Calculated results with some random noise added

The nearest-neighbour configuration of Si on the Hf sublattice and substitutional N on the O site in baddeleyite-type HfO2 was studied in approximate HSE06 (remark: some electrons of N_O–Si_Hf(-2) may be the host's own; some electrons of N_O–Si_Hf(-3) may be the host's own), where its transition level above valence band (-2/-3) equals 5.59 eV.